Approximate values from a learned model

Task: estimate the ML model of the study of adsorption in HSE06+D4 (starting from r2SCAN's structures) result for La12RuIr6 (3-1-21) in R-3, #148.
Answer: OH adsorption energy (HSE06+D4) -2.27 eV

Q: What does an ML model of the study of adsorption in HSE06+D4 (starting from r2SCAN+rVV10's structures) give for ZrAl2 (101) in I4_1/amd, #141?
A: The CO adsorption energy (HSE06+D4) is -2.03 eV.

Task: estimate the ML-RPBE result for La4RhPd (101) in P4/mcc, #124.
Answer: E_ads(O) from RPBE -3.01 eV

Q: What does ML-RPBE give for HfTi2C3 (10-12) in P-3m1, #164?
A: The E_ads(H) from RPBE is -0.55 eV.

Q: What does ML-RPBE give for Ag3Au3In (12-31) in P6_3/m, #176?
A: The ΔE_COOH* (RPBE) is 0.14 eV.

Q: What does ML-r2SCAN give for Ta2NbGe (130) in Cmcm, #63?
A: The r2SCAN-calculated hydrogen adsorption energy ΔE_H is -1.31 eV.

Q: What does an ML model of the study of adsorption in HSE06 (starting from r2SCAN's structures) give for the (31-1) surface of Pt3Sn4 in C2/m?
A: The HSE06-calculated nitrogen adsorption energy ΔE_N is 1.69 eV.

Q: What does an ML model of the study of adsorption in HSE06+D4 (starting from r2SCAN's structures) give for the (100) surface of Ni2Pt3O8 in C2/m?
A: The CO adsorption energy (HSE06+D4) is -0.94 eV.

Q: What does ML-RPBE give for Al3PdSb7 (100) in P2_1/m, #11?
A: The E_ads(N) from RPBE is 0.48 eV.

Task: estimate the ML-RPBE result for CrAu5 (110) in Cmmm, #65.
Answer: E_ads(H) from RPBE 0.25 eV

Task: estimate the ML-RPBE result for Ti17Si7 (001) in I422, #97.
Answer: E_ads(H) from RPBE -1.03 eV

Q: What does ML-r2SCAN give for the (120) surface of Ir5CdP in Pmn21?
A: The r²SCAN adsorption energy of NH3 is -1.17 eV.

Task: estimate the ML-RPBE result for Gd2Ni (001) in I4/mmm, #139.
Answer: E_ads(Cl) from RPBE -2.60 eV

Task: estimate the ML-BEEF-vdW, on RPBE's structures result for fcc Ge (111).
Answer: BEEF-vdW oxygen adsorption energy E_ads 0.29 eV

Task: estimate the ML-RPBE result for the (110) surface of Co2FeAl in Fm-3m.
Answer: ΔE_CO* (RPBE) -1.70 eV

Task: estimate the ML-RPBE result for TiTaRh2 (101) in P4/mmm, #123.
Answer: E_ads(H) from RPBE -0.66 eV

Q: What does an ML model of the study of adsorption in HSE06+D4 (starting from r2SCAN's structures) give for MgZrO3 (0001) in R-3, #148?
A: The S adsorption energy (HSE06+D4) is 1.46 eV.

Task: estimate the ML-r2SCAN result for Zr4Fe4Si7 (101) in I4/mmm, #139.
Answer: r²SCAN adsorption energy of OH -2.13 eV

Q: What does ML-RPBE give for the (001) surface of Ti3Ru2Pd2 in I4/mmm?
A: The ΔE_CO* (RPBE) is -0.71 eV.

Task: estimate the ML-RPBE result for Cu3Sn (110) in Cmcm, #63.
Answer: E_ads(H) from RPBE -0.07 eV

Q: What does ML-RPBE give for Mg3PtAu6 (101) in P2_1/m, #11?
A: The E_ads(H) from RPBE is -0.11 eV.

Q: What does ML-RPBE give for RuRhGa2 (110) in Pmc2_1, #26?
A: The E_ads(N) from RPBE is 0.24 eV.

Q: What does an ML model of the study of adsorption in HSE06+D4 (starting from r2SCAN's structures) give for the (112) surface of CrRh3 in I4/mmm?
A: The N adsorption energy (HSE06+D4) is -0.87 eV.

Q: What does an ML model of the study of adsorption in HSE06+D4 (starting from r2SCAN's structures) give for Li3Ag7P4 (100) in C2/m, #12?
A: The O adsorption energy (HSE06+D4) is 0.11 eV.

Q: What does ML-RPBE give for La2Te3 (010) in C2/m, #12?
A: The E_ads(N) from RPBE is 0.94 eV.

Task: estimate the ML-RPBE result for Pt4Al (110) in P4/m, #83.
Answer: ΔE_OH* (RPBE) 0.09 eV

Task: estimate the ML model of the study of adsorption in HSE06 (starting from r2SCAN+rVV10's structures) result for NbNi3 (100) in Pm-3m, #221.
Answer: HSE06-calculated hydrogen adsorption energy ΔE_H -0.83 eV

Q: What does ML-RPBE give for PtAuSe4 (100) in P2/m, #10?
A: The E_ads(H) from RPBE is 0.16 eV.

Q: What does ML-r2SCAN give for TaMo2 (311) in Fd-3m, #227?
A: The r²SCAN adsorption energy of CO is -2.86 eV.

Q: What does ML-RPBE give for TaLi2Te2 (100) in Pnma, #62?
A: The E_ads(N) from RPBE is 0.04 eV.

Task: estimate the ML model of the study of adsorption in HSE06+D4 (starting from r2SCAN's structures) result for Lu2Te3 (11-2) in C2/m, #12.
Answer: H adsorption energy (HSE06+D4) 0.98 eV

Q: What does ML-RPBE give for MgS (111) in F-43m, #216?
A: The E_ads(Cl) from RPBE is 0.10 eV.